Calculated results with some random noise added

According to approximate HSE06, Ge on Al's site next to O on N's site in wurtzite AlN (space group P63mc) has a (0/2−) level relative to the valence band maximum of 5.18 eV.

According to approximate HSE06, a Hᵢ-F_{O} pair in sinoite (disilicon dinitride oxide) (remark: the host may rearrange around F_O–H_i(0)) has a (2+/0) level relative to the valence band maximum of 1.85 eV.

At the approximate HSE06 level, Y_{Ge} in alpha-quartz germanium oxide (remark: Y_Ge can rearrange into a lower defect; the host may rearrange around Y_Ge(+1)) shows a (+/0) level relative to the valence band maximum of 1.63 eV.

According to approximate HSE06, W on In's site next to interstitial F in InGaZnO4 (space group P2/m) (an ordered alloy) has a (2+/+) level relative to the valence band maximum of 2.1 eV.

According to approximate HSE06, As on Si's site next to N on O's site in alpha-quartz SiO2 (space group P3221) (remark: the host may rearrange around As_Si–N_O(-2)) has a (0/2−) level relative to the valence band maximum of 5.81 eV.

At the approximate HSE06 level, a Sr_{Hf}-F_{O} pair in HZO (space group Pc) (an ordered alloy) shows a (−/3−) level relative to the valence band maximum of 5.48 eV.

At the approximate HSE06 level, a Hᵢ-B_{Si} pair in zircon-type hafnium orthosilicate shows a (+/0) level relative to the valence band maximum of 0.37 eV.

At the approximate HSE06 level, a V_{Si}-P_{Si} pair in zircon-type ZrSiO₄ (remark: the host may rearrange around P_Si–v_Si(+2); P_Si–v_Si(+1) can rearrange into a lower defect; the host may rearrange around P_Si–v_Si(+1); P_Si–v_Si can rearrange into a lower defect; a lower state of P_Si–v_Si(+2) may be missing) shows a (2+/+) level relative to the valence band maximum of 1.92 eV.

At the approximate HSE06 level, a B_{Si}-Al_{Si} pair in zinc-blende silicon carbide shows a (−/2−) level relative to the valence band maximum of 1.39 eV.

At the approximate HSE06 level, a N_{Se}-Li_{Zn} pair in zinc(II) selenide shows a (−/2−) level relative to the valence band maximum of 1.32 eV.

According to approximate HSE06, a Zn_{Si}-N_{Si} pair in silicon (remark: at or just beyond a band edge in HSE06) has a (+/0) level relative to the valence band maximum of -0.54 eV.

According to approximate HSE06, a V_{O}-F_{O} pair in ferroelectric orthorhombic hafnium dioxide has a (2+/+) level relative to the valence band maximum of 3.74 eV.